Estimated by a model fitted to DFT

At the ML-r2SCAN+rVV10 level, the interface between Pd (111) and MoB2 (01−12) (rhombohedral MoB2 structure) (remark: this method has passed no lab check, and failed one on pairs that react) shows a work of interfacial separation per unit area of 3.9 J/m².
According to ML-r2SCAN+rVV10, P63/mmc NiAs (10-11) on top of Pnma PdGe (011) has an interface separation energy of 2 J/m².
According to ML-r2SCAN+rVV10, the interface between Os (0001) and Ta2O5 (110) (B-type pentoxide structure) (remark: this method failed a lab check: a work of adhesion's change between two substrates) has a work of interfacial separation per unit area of 1.5 J/m².
At the ML-r2SCAN+rVV10 level, Im-3m W(110) on R-3m CuAlO2(01-12) (remark: this method failed a lab check: work of separation) shows an interface separation energy of 2.1 J/m².
At the ML-r2SCAN+rVV10 level, Pm-3m TmMg(100) on I4/mmm Na2HgO2(001) (remark: this method failed a lab check: work of separation) shows an interface separation energy of 2 J/m².
According to ML-r2SCAN+rVV10, Pm-3m ScPt (111) on top of Pm-3m ScRh3 (100) has an interface separation energy of 3.8 J/m².
According to ML-r2SCAN+rVV10, Fm-3m Co2MnGa (100) on top of Pm-3m HoRh (110) has an interface separation energy of 3.6 J/m².
At the ML-r2SCAN+rVV10 level, I4/mmm WSi2 (110) on top of I4/mmm Pr2O2Te (101) (remark: this method failed a lab check: work of separation) shows an interface separation energy of 1.1 J/m².
At the ML-r2SCAN+rVV10 level, P63/mmc BN (0001) on top of I-42m Zr3GeO8 (001) shows an interface separation energy of 0.4 J/m².
At the ML-r2SCAN+rVV10 level, Fm-3m CaF2 (111) on top of I4/mmm Dy2O2Te (101) shows an interface separation energy of 0.7 J/m².
At the ML-r2SCAN+rVV10 level, P4/mmm PdHg(111) on Fm-3m KCl(110) (remark: this method failed a lab check: work of separation) shows an interface separation energy of 0.5 J/m².
At the ML-r2SCAN+rVV10 level, P63mc Ru7B3 (0001) on top of Cmcm YSi (010) shows an interface separation energy of 3.4 J/m².
At the ML-r2SCAN+rVV10 level, P-6m2 NbN(10-10) on P63/m Si3N4(10-10) (remark: this method failed a lab check: work of separation) shows an interface separation energy of 2.1 J/m².
At the ML-r2SCAN+rVV10 level, Fm-3m Ni(100) on P4/mbm RbAlF4(111) (remark: this method failed a lab check: work of separation) shows an interface separation energy of 0.6 J/m².
According to ML-r2SCAN+rVV10, F-43m ScPdSb (100) on top of P21/c Ag2SiS3 (001) has an interface separation energy of 1.5 J/m².
According to ML-r2SCAN+rVV10, Pm-3m ZrRu (110) on top of Fm-3m Co2FeSi (110) has an interface separation energy of 4.3 J/m².
At the ML-r2SCAN+rVV10 level, P4/mmm NbIr (100) on top of R-3c AlF3 (10-14) (remark: this method failed a lab check: work of separation) shows an interface separation energy of 1.3 J/m².
At the ML-r2SCAN+rVV10 level, Immm V3B4 (001) on top of I4/m Ba2CaWO6 (001) (remark: this method failed a lab check: work of separation) shows an interface separation energy of 3.9 J/m².
According to ML-r2SCAN+rVV10, Cmcm Fe3Al2Si4 (010) on top of C2/m TaSb2 (001) has an interface separation energy of 3.6 J/m².
According to ML-r2SCAN+rVV10, P42/mnm RuO2 (110) on top of Fm-3m Cu (110) has an interface separation energy of 2 J/m².
According to ML-r2SCAN+rVV10, P63/mmc Ta2GaC (0001) on top of Fd-3m LaRu2 (100) has an interface separation energy of 4.3 J/m².
At the ML-r2SCAN+rVV10 level, the interface between Au (001) and MoN-terminated MoN (11−20) (δ-MoN structure) (remark: this method has passed no lab check, and failed one on pairs that react) shows a work of interfacial separation per unit area of 2.6 J/m².
At the ML-r2SCAN+rVV10 level, the interface between CuAu (101) and SnO2 (100) (rutile structure) (remark: this method failed a lab check: a work of adhesion's change between two substrates) shows a work of interfacial separation per unit area of 0.9 J/m².
According to ML-r2SCAN+rVV10, R-3m B6As (10-11) on top of Imma Zn2SnO4 (010) [spinel (110)] has an interface separation energy of 3.4 J/m².